Machine-learning estimates, not calculations

{"compound": "I4/mcm Ta2B(101) on Pna21 ZnCl2(100)", "method": "ML-predicted r2SCAN+rVV10", "remark": "this method failed a lab check: work of separation", "work of separation [J/m²]": 2}
{"compound": "PaIr3(110) on TaN(11-20) (P-6m2)", "method": "ML-predicted r2SCAN+rVV10", "work of separation [J/m²]": 4.55}
{"compound": "TmAu(100) on TiS3(001)", "method": "ML-predicted r2SCAN+rVV10", "remark": "this method failed a lab check: work of separation", "work of separation [J/m²]": 2.98}
{"compound": "Pt(111) on ThCu2P2(0001)", "method": "ML-predicted r2SCAN+rVV10", "remark": "this method failed a lab check: work of separation", "work of separation [J/m²]": 2.41}
{"compound": "CdF2(111) on cubic ZnS(111)A", "method": "ML-predicted r2SCAN+rVV10", "work of separation [J/m²]": 1.03}
{"compound": "Co(0001) on YTaO4(010) (M′-fergusonite structure)", "method": "ML-predicted r2SCAN+rVV10", "remark": "this method failed a lab check: a work of adhesion's change between two substrates", "work of separation [J/m²]": 0.95}
{"compound": "Fm-3m ErAs(100) on Pa-3 PtP2(100)", "method": "ML-predicted r2SCAN+rVV10", "remark": "this method failed a lab check: work of separation", "work of separation [J/m²]": 1.71}
{"compound": "Cu2ZnGeS4(001) on BeSe(110)", "method": "ML-predicted r2SCAN+rVV10", "work of separation [J/m²]": 0.33}
{"compound": "Li3NbO4(100) on CaS(100)", "method": "ML-predicted r2SCAN+rVV10", "work of separation [J/m²]": 0.58}
{"compound": "BaAl2O4(0001) on ScAlN2(100) [wurtzite (11-20)]", "method": "ML-predicted r2SCAN+rVV10", "work of separation [J/m²]": 2.29}
{"compound": "Cmcm TiSi2(001) on Pm-3m FeCo(110)", "method": "ML-predicted r2SCAN+rVV10", "work of separation [J/m²]": 4.05}
{"compound": "HoHg(100) on Zr3AlN(010)", "method": "ML-predicted r2SCAN+rVV10", "work of separation [J/m²]": 3.19}